Machine-learning estimates, not calculations

[estimated r2SCAN] cubic BN, B-site Nb with an adjacent B vacancy, q = -1: energy barrier for diffusion (excluding formation) = 3.68 eV
[ML-HSE06] GaN in P63mc, Fe_Ga + V_Ga complex [-4], wurtzite: migration barrier = 2.08 eV
[surrogate HSE06] bixbyite Sc2O3, mobile interstitial W carrying total charge 0: long-range migration barrier = 2.17 eV
[estimated r2SCAN] SiC in P63mc, W migration by the interstitial mechanism, 4H, charge +2: diffusion barrier = 2.54 eV
[ML-r2SCAN] ZrO2 in P21/c, vacancy-mediated zinc diffusion, monoclinic, on Zr's site, paired with a vacancy of Zr, charge -6: kinetic barrier to long-range diffusion = 2.1 eV
[surrogate r2SCAN] hcp Co, vacancy-mediated B_Co (V_Co partner): energy barrier for diffusion (excluding formation) = 0.77 eV
[ML-estimated r2SCAN] ZnTe in F-43m, Re on the Zn site paired with a Zn vacancy, q = -3, zinc-blende: energy barrier for diffusion (excluding formation) = 1.72 eV
[ML-estimated r2SCAN] LiTaO3 in R3c, Pd on interstitial sites in charge state 0, rhombohedral: long-range migration barrier = 0.78 eV
[ML-estimated r2SCAN] zinc-blende GaAs, interstitial W atom with charge 0: migration barrier = 1.24 eV
[estimated r2SCAN] In2O3, Cl_O with a neighbouring V_O in charge state +1, bixbyite: hopping barrier for long-range diffusion = 2.6 eV
[surrogate r2SCAN] YOF in R-3m, vanadium migration by the interstitial mechanism, rhombohedral, charge +5: migration barrier = 2.31 eV
[surrogate r2SCAN] fcc Cu, Sb_Cu bound to a nearest-neighbour Cu vacancy: rate-limiting migration barrier = 0.79 eV
[ML-estimated r2SCAN] ZnS, Zr(i) in charge state +4, zinc-blende: diffusion barrier = 1.75 eV
[ML-r2SCAN] AlAs, vacancy-assisted P on As sites (with V_As), q = -3, zinc-blende: migration barrier = 2.75 eV
[estimated r2SCAN] Ge in Fd-3m, F_Ge with a neighbouring V_Ge carrying total charge -1, diamond-cubic: long-range migration barrier = 1.41 eV
[estimated HSE06] Si2N2O in Cmc21, As(i) with charge +3, orthorhombic: rate-limiting migration barrier = 0.97 eV